# Approximate values from a learned model (not calculations)

## SrZn7InGa2Cu5 (Immm)
ML-r²SCAN results
states at the Fermi level: 0.261 per eV per atom